These calculated values have been blurred a little, so none is exact.

Density functional theory with approximate DFT (r2SCAN) puts the energy barrier for migration within the (0 0 1) plane for As hopping between interstitial positions in hexagonal BN (P6₃/mmc, q = -1) at 0.07 eV.
We consider F migration by the interstitial mechanism in BN (P63/mmc, hexagonal, charge -1), for which the approximate hybrid DFT (HSE06) energy barrier for migration within the (0 0 1) plane is about 0.2 eV.
Here the energy barrier for three-dimensional migration for the Ge–vacancy pair moving on the Ga sublattice in zinc-blende GaSb (F4̄3m, q = -2) is given by approximate DFT (r2SCAN) as about 1.84 eV.
Modelling In hopping between interstitial positions in bixbyite Y₂O₃ (Ia3̄, q = +3) with approximate DFT (r2SCAN), one finds that the energy barrier for three-dimensional migration is about 1.0 eV.
With exchange and correlation described by approximate DFT (r2SCAN), the migration energy barrier along the [0 0 1] direction for As hopping between interstitial positions in α-quartz SiO₂ (P3₂21, q = -1) is about 0.50 eV.
For C migration by the vacancy mechanism in ZrSiO4 (I41/amd, zircon-type, on O's site, paired with a vacancy of O, charge 0) (remark: In r2SCAN a form with the empty site further from the guest, or the host further rearranged, lies up to 0.8 eV below the lowest compact form), we find the approximate hybrid DFT (HSE06) migration energy barrier along the [1 0 0] direction to be 1.77 eV.
With the approximate DFT (r2SCAN) functional, the energy barrier for migration within the (0 0 1) plane for Mo migration by the interstitial mechanism in La2O3 (P-3m1, hexagonal, charge +2) (remark: The lowest form's or the saddle's largest moves, in the smaller cell and then in HSE06, add up to over 0.8 Å, so HSE06's value is less sure; If the spin changes on the way, to 2 unpaired electrons, the barrier in r2SCAN could be as low as 2.43 eV; If the spin changes on the way, to 2 unpaired electrons, the barrier in HSE06 could be as low as 2.43 eV) works out to about 2.3 eV.
For the migration energy barrier along the [0 0 1] direction of Hf migration by the vacancy mechanism in SnO2 (P42/mnm, rutile, on Sn's site, paired with a vacancy of Sn, charge -4) (remark: r2SCAN's barrier changed by -0.36 eV from the smaller supercell to the larger, so it may not be converged in the cell's size), approximate hybrid DFT (HSE06) yields 3.32 eV.
We consider Cr hopping between interstitial positions in rock-salt MgO (Fm3̄m, q = +3, unpaired electrons: 3) (remark: 1 of the search's elastic bands or relaxations gave no result, which could hide a lower path; In r2SCAN a form with the displaced host atom further from the guest, or the host further rearranged, lies up to 0.8 eV below the lowest compact form), for which the approximate hybrid DFT (HSE06) energy barrier for three-dimensional migration is about 1.75 eV.
With the approximate DFT (r2SCAN) functional, the energy barrier for three-dimensional migration for Li hopping between interstitial positions in rhombohedral LaAlO₃ (R3̄c, q = +1) works out to 0.64 eV.
As for Cr hopping between interstitial positions in orthorhombic Si₂N₂O (Cmc2₁, q = +2, unpaired electrons: 4), the migration energy barrier along the [0 0 1] direction with approximate hybrid DFT (HSE06) comes out at 0.34 eV.
Applied to Ti hopping between interstitial positions in zinc-blende BN (F4̄3m, q = +2), approximate hybrid DFT (HSE06) gives the energy barrier for three-dimensional migration as 1.12 eV.
Q: What is the approximate DFT (r2SCAN) energy barrier for three-dimensional migration for B hopping between interstitial positions in zinc-blende ZnS (F4̄3m, q = +3)? A: about 1.30 eV.
Note that the approximate DFT (r2SCAN) migration energy barrier along the [0 1 0] direction for Mg hopping between interstitial positions in θ-Al₂O₃ (C2/m, q = +2) is about 0.22 eV.
